PdNi2Se4 [Fd-3m] / ML-r²SCAN / interband part of Im ε(ω) at a photon energy of 0.5 eV 63
Dy3NiMoAs3Pt3 [P4mm] / ML-r²SCAN / interband part of Im ε(ω) at a photon energy of 0.5 eV 38.6
PbPd3Nb21Mn2 [C2/m] / ML-r²SCAN / interband part of Im ε(ω) at a photon energy of 0.5 eV 147
ThSbAsPt5 [I4/mmm] / ML-r²SCAN / interband part of Im ε(ω) at a photon energy of 0.5 eV 48